Estimates, from a fitted model

For each compound: ML-estimated fundamental gap [electronvolts]; ML-estimated thermal conductivity [W/(m K)]; ML-estimated high-frequency dielectric constant
Mn₃MoW₂O₁₀ | 1.85 3.0 5.3
Co₂SeS₂ (space group P3̄m1) | 0.44 4.8 15.2
K₂AgPO₄ | 3.68 1.1 2.64
Ba₀.₁Hg₀.₉Se (space group F4̄3m) | 0.63 0.46 10.4
Ag₂Hg₇As₈Br₆ | 1.55 0.46 8.4
LiEuO₂ | 3.52 4.8 4.04
Cd3AsSe4I | 2.14 0.56 6.9
Gd₄Zr(SeO)₄ | 1.26 1.6 6.9
Ba₀.₉₉Sr₀.₀₁PdI₄O₁₂ | 1.94 1.2 3.90
KLuSe₂ | 3.28 3.0 5.0
Cu₀.₆₈Ga₀.₁₆Al₀.₄₈Ge₀.₃₅S₂ | 2.41 1.6 5.9
Ge0.09TePb0.91 | 0.30 1.5 31.7
Mg₆Zr₃P₅N₁₁ | 2.42 7.6 6.1
Fe₀.₀₃Ga₀.₉₇N | 2.88 69 5.2
SmCuSeS | 1.98 1.2 8.4
Zr0.71Ti0.29SnSe3 | 0.84 0.79 11.9
SrIr₄In₂Si₄ | 0.32 4.3 21.1
Mg₂Se₃Hg | 2.09 1.1 5.6
Ta₄AlS₈ | 0.34 2.8 12.4
Ba₂EuBr₇ | 3.12 0.78 3.47
Ag₂Sn(AsSe₃)₂ | 1.27 0.42 12.2
YLiS₂ | 3.60 3.3 5.0
Cs₀.₂Ag₀.₈Br | 2.84 0.20 3.71
BeHg3S4 | 1.53 0.9 7.4
NdPO₃ | 5.11 2.7 3.67
Zn₀.₉Al₀.₁O | 3.49 12 3.51
Cs2TeF6 | 5.15 0.68 2.25
BaMn2O4 | 2.04 2.3 4.95
CrV₀.₉Ta₀.₁O₄ | 2.56 6.1 4.65
Mn0.52Zn0.48O | 3.20 6.2 4.14
Dy₄Ir(SO)₄ | 1.64 2.5 6.1
SrMgSe₂ | 3.56 2.7 5.1